Estimates for ideal, clean interfaces

| Compound | Functional | Remark | Work of separation W_sep [J m-2] |
|---|---|---|---|
| yellow TlI(010) on a monoclinic ZnSiO₃(100) substrate | ML-predicted r²SCAN+rVV10 | - | 1.02 |
| Fm-3m LaN(100) on Fm-3m BaTe(100) | ML-predicted r²SCAN+rVV10 | - | 0.5 |
| tetragonal TaTe₄(100) on a tetragonal Mo₃B₂(100) substrate | ML-predicted r²SCAN+rVV10 | - | 2.41 |
| Fm-3m Pd(100) on Cmc21 Ca3Ti2O7(110) | ML-predicted r²SCAN+rVV10 | this method failed a lab check: work of separation | 1.06 |
| Fm-3m VH2(111) on Fm-3m Rh(111) | ML-predicted r²SCAN+rVV10 | - | 3.92 |
| hexagonal close-packed Os(10-10) on a rhombohedral RbDyO₂(10-11) substrate | ML-predicted r²SCAN+rVV10 | this method failed a lab check: work of separation | 1.28 |
| P63/mmc Pt2B(0001) on Fm-3m K2SiF6(111) | ML-predicted r²SCAN+rVV10 | this method failed a lab check: work of separation | 0.34 |
| cubic ZrMo₂(111) on a body-centered cubic Nb(111) substrate | ML-predicted r²SCAN+rVV10 | - | 5.11 |
| Fd-3m Ge(100) on Fm-3m KF(100) | ML-predicted r²SCAN+rVV10 | - | 0.22 |
| tetragonal ZrH₂(101) on a tetragonal BaTiO₃(100) substrate | ML-predicted r²SCAN+rVV10 | this method failed a lab check: work of separation | 1.71 |
| I4/mcm Mo5Ge3(100) on Fm-3m ErSb(100) | ML-predicted r²SCAN+rVV10 | - | 1.75 |
| Pm-3m ScPd3(111) on Im-3m Li(111) | ML-predicted r²SCAN+rVV10 | - | 2.21 |
| rhombohedral BaSiF₆(11-20) on a zircon-type ZrSiO₄(110) substrate | ML-predicted r²SCAN+rVV10 | - | 0.32 |
| tetragonal TiAl(101) on a rhombohedral SnSb₂Te₄(0001) substrate | ML-predicted r²SCAN+rVV10 | this method failed a lab check: work of separation | 1.25 |
| R-3 ZnPtF6(12-32) on P-3m1 CaMg2Bi2(0001) | ML-predicted r²SCAN+rVV10 | - | 1.97 |
| tetragonal Nb₄N₅(100) on a B1 LuN(100) substrate | ML-predicted r²SCAN+rVV10 | this method failed a lab check: work of separation | 1.48 |